Output of a DFT surrogate

Calculations on orthorhombic Ba₃Sr₃Zn₄ (No. 38) with ML-r2SCAN meta-GGA yield an interband ε2 (2 eV) of 8.0. Calculations on Y2MgZn3In4 (P-4m2) with ML-r2SCAN meta-GGA yield an interband ε2 (2 eV) of 26.2.